These calculated values have been blurred a little, so none is exact

corundum (Al2O3), point defect Si(Al) by approximate HSE06 (remark: some electrons of Si_Al(-2) may be the host's own) -> E(−/2−) - E_VBM 7.96 eV
monoclinic HfO2 (space group P21/c), N on O's site by approximate HSE06 -> E(4+/2+) - E_VBM 1.69 eV